Surrogate-model predictions

C on Si's site next to Y on Si's site in α-quartz SiO2 (P3221) was studied in ML-estimated HSE06 (remark: shallow levels aren't counted), where its transition level above valence band (+2/+1) equals 0.07 eV.

Zn-site Ca neighboring a Zn vacancy in wurtzite zinc oxide was studied in estimated HSE06, where its binding energy (positive if they attract) (Ca_Zn(0) + v_Zn(+1) → Ca_Zn–v_Zn(+1)) equals 0.56 eV.

Within ML-HSE06, Hf-site W neighboring a Cu interstitial in zircon-type hafnium silicate (remark: shallow levels aren't counted) is found to have a transition level above valence band (+3/+2) of 2.4 eV.

Sb migration by the vacancy mechanism in CdTe (F-43m) (zinc-blende, on Cd's site, paired with a vacancy of Cd, charge +1) was studied in ML-r²SCAN, where its migration barrier equals 1.65 eV.

Within surrogate HSE06, Ti-site B neighboring O-site F in anatase titanium dioxide (I4<sub>1</sub>/amd, no. 141) is found to have a binding energy (positive if they attract) (Fermi level at the conduction band's bottom) of 0.43 eV.

Ag at a substitutional site neighboring Bi at a substitutional site in diamond-cubic germanium was studied in surrogate HSE06, where its binding energy (positive if they attract) (Ag_Ge(-1) + Bi_Ge(+1) → Ag_Ge–Bi_Ge(0)) equals 0.61 eV.

Within ML-estimated HSE06, a Li interstitial neighboring a Ni interstitial in cubic boron nitride is found to have a binding energy (positive if they attract) (Fermi level at mid-gap) of 0.28 eV.

Within estimated HSE06, Fe interstitial migration in polar orthorhombic hafnia (Pca2<sub>1</sub>, no. 29) (doubly positive) is found to have a migration barrier of 2.68 eV.

Within estimated r²SCAN, As migration by the vacancy mechanism in ZnTe (F-43m) (zinc-blende, on Te's site, paired with a vacancy of Te, charge -1) is found to have a migration barrier of 1.98 eV.

Within surrogate r²SCAN, Ru interstitial migration in zincblende boron arsenide (F-43m, no. 216) (singly positive) is found to have a migration barrier of 1.85 eV.

O-site N neighboring a C interstitial in ordered Hf<sub>0.5</sub>Zr<sub>0.5</sub>O<sub>2</sub> (Pc, no. 7) (alloy in an ordered configuration) was studied in ML-HSE06, where its binding energy (positive if they attract) (between neutral defects) equals 2.44 eV.

Ca on Al's site next to F on O's site in α-Al2O3 (R-3c) was studied in surrogate HSE06, where its binding energy (positive if they attract) (between neutral defects) equals 8.02 eV.

Li on Ti's site next to Sb on Ti's site in tetragonal SrTiO3 (I4/mcm) was studied in ML-estimated HSE06, where its binding energy (positive if they attract) (Li_Ti(-1) + Sb_Ti(+1) → Li_Ti–Sb_Ti(0)) equals 0.08 eV.

Within ML-HSE06, Si-site Al neighboring an O interstitial in zincblende Si<sub>0.5</sub>Ge<sub>0.5</sub> (alloy in an ordered configuration) is found to have a binding energy (positive if they attract) (between neutral defects) of 0.17 eV.

Within ML-predicted r²SCAN, Pd migration by the vacancy mechanism in Ag (Fm-3m) (fcc, on Ag's site, paired with a vacancy of Ag) is found to have a migration barrier of 0.7 eV.

Within ML-predicted HSE06, P on In's site next to interstitial F in zinc-blende InP (F-43m) (remark: shallow levels aren't counted) is found to have a transition level above valence band (+1/-1) of 1.24 eV.

Within estimated HSE06, Al on Ga's site next to Ca on Zn's site in InGaZnO4 (P2/m) (an ordered alloy) is found to have a binding energy (positive if they attract) (Al_Ga(0) + Ca_Zn(0) → Al_Ga–Ca_Zn(0)) of 0.01 eV.

W-site Cd neighboring Se-site P in 2H-tungsten diselenide was studied in ML-predicted HSE06, where its binding energy (positive if they attract) (between neutral defects) equals 0.61 eV.

Within ML-HSE06, Pd migration by the interstitial mechanism in BeO (P63mc) (wurtzite, charge +1) is found to have a migration barrier of 1.11 eV.

Within surrogate HSE06, O-site C neighboring O-site S in disilicon dinitride oxide (Cmc2<sub>1</sub>, no. 36) (remark: shallow levels aren't counted) is found to have a transition level above valence band (+1/0) of 1.29 eV.

Si-site Be neighboring Zr-site Hf in zirconium silicate (I4<sub>1</sub>/amd, no. 141) was studied in estimated HSE06, where its binding energy (positive if they attract) (Be_Si(-2) + Hf_Zr(0) → Be_Si–Hf_Zr(-2)) equals 0.17 eV.

Cd interstitial migration in rhombohedral lithium tantalate (R3c, no. 161) (net charge 0) was studied in ML-predicted r²SCAN, where its migration barrier equals 0.98 eV.

Al-site Ca neighboring Al-site Re in wurtzite aluminum nitride was studied in ML-HSE06, where its binding energy (positive if they attract) (between neutral defects) equals 3.03 eV.

Ga-site Be neighboring a Cu interstitial in hexagonal gallium nitride was studied in ML-HSE06, where its binding energy (positive if they attract) (Be_Ga(-1) + Cu_i(+2) → Be_Ga–Cu_i(+1)) equals 2.07 eV.

Within ML-predicted HSE06, Ge-site K neighboring a Ni interstitial in hexagonal germania (remark: shallow levels aren't counted) is found to have a transition level above valence band (0/-1) of 2.75 eV.

Mg on Si's site next to S on Si's site in 4H-SiC (P63mc) was studied in estimated HSE06, where its binding energy (positive if they attract) (Mg_Si(-1) + S_Si(+2) → Mg_Si–S_Si(+1)) equals 1.38 eV.

Within surrogate HSE06, As-site N neighboring Ga-site Si in CuAu-I ordered In<sub>0.5</sub>Ga<sub>0.5</sub>As (alloy in an ordered configuration) (remark: shallow levels aren't counted) is found to have a transition level above valence band (+1/-1) of 0.59 eV.

Within ML-predicted HSE06, Zn-site Sc neighboring a S vacancy in zincblende zinc sulphide (F-43m, no. 216) is found to have a binding energy (positive if they attract) (Sc_Zn(+1) + v_S(-2) → Sc_Zn–v_S(-1)) of 1.99 eV.

Within surrogate HSE06, In-site Zn neighboring a N interstitial in bixbyite indium(III) oxide (Ia-3, no. 206) is found to have a binding energy (positive if they attract) (between neutral defects) of 2.3 eV.

Within ML-HSE06, Zr-site Ba neighboring Zr-site Mg in monoclinic zirconium dioxide (P2<sub>1</sub>/c, no. 14) is found to have a binding energy (positive if they attract) (between neutral defects) of 1.62 eV.

Mn migration by the vacancy mechanism in ZnSe (F-43m) (zinc-blende, on Zn's site, paired with a vacancy of Zn, charge -1) was studied in ML-predicted HSE06, where its migration barrier equals 1.46 eV.

Within ML-predicted r²SCAN, Cr interstitial migration in β-gallium(III) oxide (C2/m, no. 12) (net charge 0) is found to have a migration barrier of 0.35 eV.